README: all listed values are machine-learned estimates of what the stated method would give and should not be cited as calculations or measurements. Some random noise has been added.

This section concerns the dopant-decorated vacancy Bi4V in germanium with S at an interstitial site attached, whose incremental binding energy (separate cluster and interstitial minus the combined complex, all neutral) in ML-predicted HSE06 is 0.7 eV.
ML-predicted r2SCAN predicts the interfacial work of separation for Os(0001) in contact with MoN(10-10) (δ-MoN structure) across an interface containing Ti at a dose of 7.0e14 cm^-2 (remark: not checked against measurements) to be 2.63 J/m2.
At the ML-predicted HSE06 level, the neutral-interstitial binding energy for interstitial Mn added to the dopant-decorated vacancy SbV in Ge (Fd-3m) is 3.3 eV.
ML-predicted r2SCAN predicts the segregation energy (dopant energy at the best interface site minus that inside the semiconductor) for an interstitial Ti atom sitting between the VRh3 film and the Si(111) surface (remark: an idealized interface) to be -2.65 eV.
If you need the pairwise binding energy for the first-neighbour pair formed by the V_O defect and the Y_Ge substitutional defect in GeO2 (P42/mnm) (remark: all defects neutral), ML-predicted HSE06 gives 3.0 eV.
If you need the neutral-pair binding energy for an interstitial B atom next to Nb substituting for Hf in HfO2 (P21/c), ML-predicted HSE06 gives about 0.7 eV.
Estimated pair stabilization energy (energy saved by combining two neutral defects into a neutral complex) for Bi on the O sublattice directly beside the W-on-La substitution in LaAlO3 (R-3c) (ML-predicted HSE06): 3.6 eV.
